# Surrogate-model predictions for known or invented materials

crystal  symmetry  functional  remark  predicted VBM–CBM gap [eV]
Sn$_2$Fe$_4$V$_2$Al$_3$Nb  Fm$\bar{3}$m  ML-QSGW  -  0.5
Rb3BaNb4(AsO4)8  Cm  ML-HSE06  -  0.3
Mg$_3$SrGe$_5$B$_{24}$  P4/nmm  ML-HSE06  -  1.6
UMgB$_2$O$_7$  Pbcm  ML-G0W0 with spin-orbit coupling  -  5.4
Mg5Al6O14  P-1  ML-HSE06  -  6.7
La$_{13}$H$_{10}$CrO$_5$  P$\bar{1}$  ML-HSE06  -  0.0
Ho3H10CuO8  P-1  ML-HSE06  4f levels left out  4.1
Nb$_9$NiO$_{25}$  P$\bar{1}$  ML-HSE06  -  1.8
TiCs$_2$Te$_3$  Cmcm  ML-HSE06  -  1.1
PaCsSe$_3$  P31m  ML-HSE06  -  2.0
AgSc$_5$Se$_8$  I$\bar{4}$  ML-HSE06  -  1.7
SnVMgLaO$_6$  Pc  ML-HSE06  -  3.0
Sn$_2$GeBr$_6$  P$\bar{3}$m1  ML-HSE06  -  2.6
CuAu3Cl9  Ama2  ML-HSE06  -  0.8
PbCa$_2$Br$_6$  P4$_2$/mnm  ML-HSE06  -  4.6
Mg15PtTh8O32  P1  ML-HSE06  -  3.6
GeS$_2$  Fd$\bar{3}$m  ML-GW (G₀W₀@r2SCAN)  -  1.5
monoclinic MnY4Na31Br16O14  C2/m  ML-HSE06  -  1.5
ZnNa$_2$Br$_4$  Pnma  ML-HSE06  -  5.1
CeSi8P2H11O7  Pma2  ML-HSE06  -  3.5
ReCs$_{24}$P$_3$N$_{27}$O$_{17}$F$_6$  P1  ML-HSE06  -  2.1
MgSiN2  I-42d  ML-DD-r2SCANH  -  5.7
Ba10Sc3TlBi10  P4/m  ML-HSE06  -  0.8
Cs3VBr5  Pbca  ML-HSE06  -  4.0